Surrogate-model predictions

Formula	Method	Remark	Work of separation [J/m²]
Al2O3(100) [C2/m] with a HgCdTe2(001) [P-4m2] [zincblende (100)] overlayer	estimated r²SCAN+rVV10	-	0.28
Zr9S2(001) [I4_1/amd] with a Ta3Al2C(100) [P4_132] overlayer	estimated r²SCAN+rVV10	-	4.46
TiS3(001) [P2_1/m] with a NaLuS2(0001) [R-3m] overlayer	estimated r²SCAN+rVV10	-	0.36
Ru4Si3(001) [Pnma] with a ScSi(001) [Cmcm] overlayer	estimated r²SCAN+rVV10	-	3.16
RuSi(100) [P2_13] with an Au(100) [Fm-3m] overlayer	estimated r²SCAN+rVV10	this method failed a lab check: work of separation	2.71
SbI3(01-12) [R-3] with a CaMg2Bi2(0001) [P-3m1] overlayer	estimated r²SCAN+rVV10	-	0.56
K2Te(111) [Fm-3m] with a Co(0001) [P6_3/mmc] overlayer	estimated r²SCAN+rVV10	this method failed a lab check: work of separation	0.65
Fm-3m KF(100) on C2/c BiVO4(010)	estimated r²SCAN+rVV10	-	0.58